Neural-network predictions:

We ran ML-DFT-r2SCAN on Cr4Mn5Al intermetallic (space group P4/mmm, tetragonal) and found that its reflectivity for light of wavelength 450 nm is 43 %.
When CoCu21Ag6 intermetallic (space group I4/mmm, tetragonal) is calculated with ML-DFT-r2SCAN, the reflectivity for light of wavelength 450 nm is 62 %.
When Mo2PtRh intermetallic (space group Pmmn, orthorhombic) is calculated with ML-DFT-r2SCAN, the reflectivity for light of wavelength 450 nm is 63 %.
When Cu2InZn intermetallic (space group Pmm2, orthorhombic) is calculated with ML-DFT-r2SCAN, the reflectivity for light of wavelength 450 nm is 70 %.